Surrogate-model predictions

Q: What does ML-estimated r2SCAN give for vacancy-mediated Sr_Ga (V_Ga partner) in the -4 charge state in GaAs (zinc-blende)?
A: The migration barrier is 2.43 eV.

Q: What does surrogate r2SCAN give for the +2 state of the interstitial W atom in ZrO2 (tetragonal)?
A: The hopping barrier for long-range diffusion is 2.03 eV.